1. TiAs2O7 (Pa-3): ML-r2SCAN + SOC SOC-induced valence-band spin splitting 0.00 meV